* Rb2CdSiTe2Se2 (space group P1), at 300 K: ML-DFT-r2SCAN isotopically pure lattice thermal conductivity 0.42 W/(m K)
* Y2In3N5 (space group R-3m), at 300 K: ML-DFT-r2SCAN isotopically pure lattice thermal conductivity 9.7 W/(m K)